# Properties predicted by machine learning for possibly hypothetical materials

non-crystalline P14.2Sn10.3B7.7O67.7
functional: ML-r2SCAN with HSE06's shift
remark: a learned potential made the glass; this method failed a lab check
estimated Tauc gap: 4.4 eV

Ag3SbS4 in I-42m, Ag migration by the vacancy mechanism, charge: 1, path: the easiest
functional: ML-HSE06 on a learned potential's paths
E_m: 0.4 eV

junction between Al0.9375In0.0625As and AlSb0.125As0.875 on a (001) InSb substrate
functional: ML-HSE06 with spin–orbit coupling
remark: this method failed a lab check
valence band offset ΔE_v (positive if lower in the second layer): -0.1 eV

CsRhCdH6 in P312, trigonal, Sb substituting for Cd
functional: ML-r2SCAN with HSE06 band edges
remark: further charges may be stable
trap level E_t − E_v (+/0): 2.7 eV

amorphous SiO2/HfO2 with an oxide layer of Nd
functional: ML-DFT (r2SCAN)
remark: a learned potential made the glass; this method failed a lab check; the HfO2 is largely crystalline
shift in threshold voltage: -0.57 V

CsTlMg2Te4 in P21/c, monoclinic, (110) facet
functional: ML-r2SCAN+rVV10
ionization potential: 4.8 eV

Cd2Ta2O7 in Cmcm, orthorhombic, (010) facet, from the bulk band edges
functional: ML-hybrid DFT (HSE06)
ionization potential: 7.7 eV

Ba5V4O15 in P-3m1, trigonal, neutral vanadium-site vacancy, under vanadium-rich conditions
functional: ML-DFT (r2SCAN)
E_f: 11.6 eV

bilayer GeSe3
functional: ML-r2SCAN+rVV10
remark: this method failed a lab check
work of separation W_sep: 0.27 J m-2

amorphous Ti43Zr41Bi16 oxide
functional: ML-r2SCAN+rVV10
remark: a learned potential made the glass
formation energy per atom (E_form): -3.2 eV/atom

K2Cu2GeSe2S2 in R32, rhombohedral, Cu vacancy migration, ion charge: 1, path: the easiest
functional: ML-r2SCAN on a learned potential's paths
E_m: 0.7 eV

Pm-3m LaMg(100) on Cmc21 Si2N2O(110)
functional: ML-r2SCAN+rVV10 with HSE06 band edges
remark: this method failed a lab check
Schottky barrier to the conduction band: 3.0 eV

TlScTe4 in P4/nbm, tetragonal
functional: ML-hybrid DFT (HSE06)
estimated bandgap: 0.5 eV

non-crystalline Si27.3Mg9.1O63.6
functional: ML-r2SCAN with HSE06's shift
remark: a learned potential made the glass; this method failed a lab check
estimated Tauc gap: 6.5 eV

amorphous SrHfO3 on 4H-SiC
functional: ML-r2SCAN with hybrid band edges
remark: a learned potential made the glass; this method failed a lab check
conduction-edge offset (insulator relative to the semiconductor): 0.2 eV

SrSbO2Br in Cmcm, orthorhombic, absolute temperature 300 K
functional: ML-DFT (r2SCAN)
phonon thermal conductivity of the isotopically pure crystal: 4 W/m-K

CdSe(110) (F-43m) on top of TiO2(100) (P42/mnm)
functional: ML-r2SCAN+rVV10 with HSE06 band edges
valence band offset ΔE_v (positive if lower in the substrate): 2.0 eV

LaB6(111) (Pm-3m)/Al2O3(01-12) (R-3c)
functional: ML-r2SCAN+rVV10
remark: this method failed a lab check
W_sep: 1.1 J m-2

LuNbO4 in C2/c, monoclinic, Ni substituting for Nb
functional: ML-DD-RSH-CAM
remark: further charges may be stable
trap level E_t − E_v (0/-): 1.6 eV

Nb2InS6 in C2/m, monoclinic, (20-1) facet
functional: ML-DFT (r2SCAN)
vacuum work function: 5.6 eV

junction between β-Ga0.75Al1.25O3 and β-Ga1.5Al0.5O3 on a (−201) β-AlGaO3 substrate
functional: an ML model of a dielectric-dependent hybrid with spin–orbit coupling
remark: this method failed a lab check
valence band offset ΔE_v (positive if lower in the second layer): -0.3 eV

Ag2CuMg in Fm-3m, cubic, (110) facet
functional: an ML model of the study of adsorption in HSE06 (starting from r2SCAN's structures)
ΔE_H* (HSE06): -0.2 eV

Au5Sn/O-terminated diamond(111)
functional: ML-DFT (r2SCAN)
interfacial energy σ: -1.6 J m-2

Cd2GeAs4(001) (Pnma)/Ge(110) (Fd-3m)
functional: ML-r2SCAN+rVV10
remark: this method failed a lab check
W_sep: 1.1 J m-2

KLi5Nb6O12 in P63/mmc, hexagonal
functional: ML-r2SCAN, with HSE06's ε∞
ε_s: 14

Ni2Pt5S8 in P-4
functional: ML-DFT (r2SCAN)
Drude plasma frequency: 0.8 eV

Y2CaMo8 in C2/m, monoclinic
functional: ML-DFT (r2SCAN)
estimated bandgap: 0.0 eV

Li2O(111) (Fm-3m)/RbBr(110) (Fm-3m)
functional: ML-r2SCAN+rVV10
remark: this method failed a lab check
W_sep: 0.2 J m-2

LaRh in Cmcm, La and Rh on each other's sites, charge: 0
functional: ML-DFT (r2SCAN)
ΔE for site exchange of a nearby atom pair: 3.8 eV

TmMg(100) (Pm-3m)/MgS(100) (Fm-3m), lattice match 2
functional: ML-r2SCAN+rVV10
remark: this method failed a lab check
W_sep: 1.1 J m-2

Ir2Si/ZnO(000-1)
functional: ML-DFT (r2SCAN)
interfacial energy σ: 0.5 J m-2

Ti4Ge3Mo3N8 in P4/nmm, tetragonal
functional: ML-DFT (r2SCAN)
G-modulus: 137 GPa